Output of a DFT surrogate

ML-r2SCAN+rVV10 run on monolayer h-BN in contact with AuAl2(111) finished: unrelaxed work of separation = 0.30 J/m²
ML-r2SCAN+rVV10 run on monolayer phosphorene in contact with Cu(110) finished: unrelaxed work of separation = 1.67 J/m²
ML-r2SCAN+rVV10 run on monolayer ZrS3 in contact with Ag(111) finished: unrelaxed work of separation = 0.69 J/m²
ML-r2SCAN+rVV10 run on monolayer ZrNCl in contact with NbSe2 finished: unrelaxed work of separation = 0.23 J/m²